Provenance: each value below was estimated by a machine-learned model emulating the named method, and none was calculated or measured. Some random noise has been added.

The table lists the ML-predicted r2SCAN interfacial segregation energy (energy at the preferred interface site, taking the semiconductor interior as zero) for the Mg_Ge substitutional defect in the interfacial region of Pt2Sn3/Ge(110) (remark: an idealized interface) as -1.9 eV.
If ML-predicted r2SCAN is used for one In atom in place of a host Si atom at the amorphous Ta0.6Si0.4O2.3/Si(001) interface (remark: an idealized interface; a learned potential made the glass), the resulting bulk-to-interface segregation energy is about 0.0 eV.
For an overlayer of Sb(0001) on LaPO4(010) (monazite structure) with 13.9 Al atoms per square nanometre at the buried interface (remark: not checked against measurements), the ML-predicted r2SCAN relaxed film-substrate work of separation is 0.5 J/m².
At the ML-predicted HSE06 level, the total neutral-cluster binding energy for a vacancy with one Ga and two Sb on neighbouring lattice sites in silicon is 4.8 eV.
Note on Be(0001) on B-ended NbB2(0001) (aluminium diboride structure) with Al at 12.0 atoms per nm² trapped beneath the film (remark: this method has passed no lab check, and failed one on pairs that react): work of separation with ML-predicted r2SCAN+rVV10 is 3.27 J/m².
In this work, the interfacial work of separation (both surfaces relaxed, impurity retained by the one that binds it more strongly) for a film of Al(001) on β-gallia-type Ga2O3(010) with 0.92 ML of O at the interface (remark: this method failed a lab check: a work of adhesion's change between two substrates) at the ML-predicted r2SCAN+rVV10 level is 2.32 J/m².
Property: pair dissociation energy (energy needed to split the neutral pair into isolated neutral defects); system: a complex of the H-on-O substitution and a single Ni interstitial at nearest-neighbour separation in Sc2O3; ML-predicted HSE06 value: 3.5 eV.
Within ML-predicted HSE06, the pair binding energy for the 1NN complex of Br occupying one Ge site with Mg at a site normally held by Si in SiGe, ordered as zinc blende (the real alloy is random) (remark: all defects neutral) comes to 2.92 eV.
Our ML-predicted r2SCAN estimate of the interfacial dopant segregation energy for the P-on-Si substitution at the interface of Si(111) with an overlayer of Rh2Si (remark: an idealized interface) is about -0.9 eV.
Method: ML-predicted r2SCAN; property: relaxed film-substrate work of separation; structure: Nb(110) on TiN(110) (rock salt structure) with Al at an areal density of 2.3 nm^-2 trapped beneath the film (remark: not checked against measurements); value: 3.5 J/m².
Evaluating the relaxed work of separation (cost per unit area of detaching the film, with the impurity on the more favourable face) for rock salt-type LiF(001) coated with Sn(100), with 1.4e15 atoms/cm² of O at the boundary (remark: not checked against measurements) with ML-predicted r2SCAN gives 0.1 J/m².
System: an interstitial Mo atom next to O at an interstitial site in HfSiO4; functional: ML-predicted HSE06; binding energy (separated minus paired, all defects neutral): 5.5 eV.
Evaluating the separation energy per unit area (after relaxation, impurity kept on the side that minimizes the energy) for the interface between CuPd(110) and bixbyite-type In2O3(110) containing Cl at 1/4 monolayer coverage (remark: not checked against measurements) with ML-predicted r2SCAN gives 0.1 J/m2.
We consider one Mg atom in place of a host Ge atom at the Ti2N (relaxed from COD 1100031)/Ge(111) interface (remark: an idealized interface), for which the ML-predicted r2SCAN interfacial segregation energy (energy at the preferred interface site, taking the semiconductor interior as zero) is -1.1 eV.
Turning to substitutional Al where Pd5B2 meets Si(001) (remark: an idealized interface), the ML-predicted r2SCAN interfacial segregation energy (energy at the preferred interface site, taking the semiconductor interior as zero) amounts to -1.71 eV.
With ML-predicted r2SCAN, the segregation energy for PdGe (MnP type) on Si(111) with interstitial C at the interface (remark: an idealized interface) is -1.7 eV.
